Approximate values from a learned model for materials that may not exist (not simulated directly)

When AuAl2(111)/1L GaTe is calculated with ML-r2SCAN+rVV10, the unrelaxed work of separation is 0.44 J/m².

When Pd2Te2S [P21/m, No. 11] is calculated with ML-HSE06, the estimated band gap is 0.00 eV.

We ran ML-r²SCAN on V2Bi5SbO14 [Pbam, No. 55] and found that its bulk modulus is 58 GPa.

When Rh(001) in contact with WO3(001) is calculated with ML-r2SCAN+rVV10 with HSE06 band edges, the electron barrier is 0.27 eV.